# Neural-network predictions for materials that may not exist (not first-principles results)

At the ML-r2SCAN+D3 level, As-Se-Te-Sb glass (26 at.% Se, 21 at.% Te and 11 at.% Sb, balance As) (remark: a learned potential made the glass) shows an energy of formation per atom of 0.0 eV atom⁻¹.
According to ML-r2SCAN+D3, S-Se-Ge-Sb glass (25 at.% Se, 18 at.% Ge and 14 at.% Sb, balance S) (remark: a learned potential made the glass) has an energy of formation per atom of -0.2 eV atom⁻¹.